Surrogate-model predictions for real and hypothetical materials:

Q: What does ML-r²SCAN+rVV10 give for Br18CrNb6 in R-3?
A: The hole mass is 7.8 m_e.

Q: What does ML-r²SCAN+rVV10 give for a Br6PdRb2(111) slab in Fm-3m (from the bulk band edges)?
A: The ionization energy is 6.38 eV.

Q: What does ML-r2SCAN meta-GGA give for InO4SiTl in Pnma?
A: The electronic permittivity by r2SCAN is 3.91.

Q: What does ML-r2SCAN meta-GGA give for Hf3Sn in I4/mmm?
A: The estimated band gap is 0.00 eV.

Q: What does ML-r²SCAN+rVV10 give for PdSe2 monolayer supported on Sb(01-12)?
A: The unrelaxed work of separation is 0.36 J/m².

Task: estimate the ML-r2SCAN meta-GGA result for K2Li2O4Pd in C2/m.
Answer: estimated band gap 1.28 eV

Task: estimate the ML-r2SCAN meta-GGA result for amorphous Al59Ge41 oxide (remark: a learned potential made the glass).
Answer: estimated gap with tail states 3.73 eV

Q: What does ML-r2SCAN meta-GGA give for AlF6NaPb in P-31c?
A: The energy of formation is -3.28 eV/atom.

Q: What does ML-r2SCAN meta-GGA give for an InMnPd6(110) slab in P4/mmm?
A: The work function is 4.55 eV.

Q: What does an ML model of a dielectric-dependent hybrid + SOC give for the La0.5Y0.5Al0.5In0.5O3/Sr0.5Ba0.5TiO3 heterojunction, strained to LSAT (001) (remark: this method failed a lab check)?
A: The hole barrier from the first layer into the second is -0.50 eV.

Task: estimate the ML-r²SCAN+U+rVV10 result for Ni2O8Pt3 in C2/m.
Answer: estimated band gap 1.63 eV

Task: estimate the ML-r²SCAN with HSE06 band edges result for the F(O) defect in Ba3O9Te2 in P6_3/mmc (in the growth limit that most favours this defect) (remark: further charges may be stable).
Answer: formation energy with Fermi level in mid gap 0.86 eV

Q: What does ML-r2SCAN meta-GGA give for a crystalline Ti3NbC4 electrode on ZrO2, with 2 O/nm² at the interface (remark: a learned potential made the glass; this method failed a lab check)?
A: The effective work function is 3.69 eV.

Q: What does ML-r²SCAN+rVV10 give for Au5Ca2Cd3O20Sc10 in P2/c?
A: The estimated band gap is 0.00 eV.

Task: estimate the ML-r2SCAN meta-GGA result for NaScSi2O6 in C2/c.
Answer: estimated band gap 5.70 eV

Q: What does ML-r²SCAN+rVV10 give for Br6Cs2InRb3 in C2/m (remark: without LO-TO splitting)?
A: The top optical phonon is 131 cm-1.